Estimates from a network trained on simulations:

Formula & Symmetry & Method & T_Debye [K] \\
\hline
Cs4MnTe4 & I-42m, no. 121 & ML-r2SCAN meta-GGA & 103 \\
Ba5Ga5Si & P-6m2, no. 187 & ML-r2SCAN meta-GGA & 206 \\
B8H10CdCl2N4 & Pc, no. 7 & ML-r2SCAN+rVV10 & 295 \\
Nd2Mo3B6 & C2/c, no. 15 & ML-r2SCAN meta-GGA & 584 \\
NbPtRhGa & I-4m2 & ML-r2SCAN meta-GGA & 324 \\
Pt6Zn2C & Fm-3m, no. 225 & ML-r2SCAN meta-GGA & 257 \\
ErHfSc3Nb3C6 & R-3m, no. 166 & ML-r2SCAN meta-GGA & 511 \\
Ti3Al7Si2 & Fmm2 & ML-r2SCAN meta-GGA & 669 \\
Sc21Ti8Ru3C32 & Immm & ML-r2SCAN meta-GGA & 769 \\
ScNb2Mn3 & P4/mmm, no. 123 & ML-r2SCAN meta-GGA & 341 \\
Sc2Pd3Hg & P-3m1, no. 164 & ML-r2SCAN meta-GGA & 214 \\
As2Fe3Ge & I4_1/amd, no. 141 & ML-r2SCAN meta-GGA & 363 \\
Mn3Ir29Ru2Au6 & Pmm2, no. 25 & ML-r2SCAN meta-GGA & 347 \\
MgSn(PO4)2 & C2/m & ML-r2SCAN meta-GGA & 584 \\
Sr3CaNi12Sn12Pd4 & P-62m, no. 189 & ML-r2SCAN meta-GGA & 274 \\
Ni7SnPS3 & P-6, no. 174 & ML-r2SCAN meta-GGA & 362 \\
Zn2CdSnSe4 & Pmn2_1, no. 31 & ML-r2SCAN+rVV10 & 199 \\
(C2H6OS)(CH2Br2) & P-1 & ML-r2SCAN+rVV10 & 217 \\
ordered NdIn2.5Ga1.5 & P-4m2, no. 115 & ML-r2SCAN meta-GGA & 171 \\
Zr2NbSe6 & Cm & ML-r2SCAN+rVV10 & 213 \\
Ca2LaIr & Amm2, no. 38 & ML-r2SCAN meta-GGA & 186 \\
Na2V4O11 & R3m, no. 160 & ML-r2SCAN meta-GGA & 408 \\
Pt3VC32S16F48 & P-1, no. 2 & ML-r2SCAN meta-GGA & 203 \\
YNi2Si2 & P4/nmm & ML-r2SCAN meta-GGA & 482 \\
Y2ScHgTe2Se3 & R-3m, no. 166 & ML-r2SCAN meta-GGA & 158 \\
Mg5Al2Ni5O2 & R-3m, no. 166 & ML-r2SCAN meta-GGA & 554 \\
BaTaCr4 & F-43m, no. 216 & ML-r2SCAN meta-GGA & 248 \\
Hf2Rh5Zn12 & R-3m & ML-r2SCAN meta-GGA & 313 \\
RbTmTe2 & R-3m, no. 166 & ML-r2SCAN+rVV10 & 185 \\
La3AlGeSb2O13 & P42nm & ML-r2SCAN meta-GGA & 448 \\
Ni6GeAsSe3 & Fm-3m, no. 225 & ML-r2SCAN meta-GGA & 302 \\
V5Mo2 & C2/m, no. 12 & ML-r2SCAN meta-GGA & 357 \\